Estimates only: a machine-learned model predicted what each named method would give, and no value below is a calculation or measurement. Some random noise has been added.

The entry for Li substituting for Ge as a nearest neighbour of an extra F atom between lattice sites in SiGe records the estimated HSE06 association energy (energy released on pairing, with all species neutral) as 2.5 eV.
In estimated r2SCAN, the interface segregation energy (lowest-energy interface site minus semiconductor bulk site) associated with an interstitial Pd atom at the interface of Ge(001) with an overlayer of Tl (remark: an idealized interface) is -2.1 eV.
The film-substrate work of separation (including relaxation, with the impurity remaining on the surface where it is more stable) that estimated r2SCAN+rVV10 assigns to Cu3Au(111) in contact with Al-ended 211 MAX-type Ti2AlN(0001) across an interface containing Cl impurities at 2.0e14 cm⁻² (remark: this method has passed no lab check, and failed one on pairs that react) is 1.91 J/m².
Property: binding energy; system: Bi on the O sublattice as a nearest neighbour of a single Sn atom replacing Zr in monoclinic ZrO2 (remark: all defects neutral); estimated HSE06 value: 1.0 eV.
Going by estimated r2SCAN, the impurity-modified work of separation for the Nb(110)-on-HfN(110) (rock salt structure) interface carrying Cr at 4.6 atoms per nm² (remark: not checked against measurements) should be 3.9 J/m².
Within estimated HSE06, the binding energy (separated minus paired, all defects neutral) for a substitutional Cu atom and the Ga-on-Ge substitution in adjacent positions in the Ge (Fd-3m) lattice comes to 0.16 eV.
As for HfO2(210) (polar orthorhombic hafnia structure) covered first with 9.6 atoms of O per square nanometre and then with TiAl(101) (remark: this method failed a lab check: a work of adhesion's change between two substrates), the relaxed work of adhesion with estimated r2SCAN+rVV10 comes out at about 1.02 J/m2.
For the Pd interstitial at the boundary between SiGe(001) and a film of Y (remark: an idealized interface), the energy of segregation (dopant at the optimal interface site minus dopant in the semiconductor) expected from estimated r2SCAN is -2.2 eV.
The entry for the nearest-neighbour configuration of the Nb_i defect and a single Nb atom replacing Ge in SiGe, ordered as zinc blende (the real alloy is random) records the estimated HSE06 pair dissociation energy (energy needed to split the neutral pair into isolated neutral defects) as about 1.7 eV.
[estimated r2SCAN] The segregation energy per dopant atom for substitutional Ge located at the Si(001)/amorphous Ta0.9Nb0.1O2.5 boundary (remark: an idealized interface; a learned potential made the glass) is 0.00 eV.
